At the ML-DFT (r2SCAN) level, Y6NiTe3S2 (C2/m) shows a ħω_p of 2.01 eV.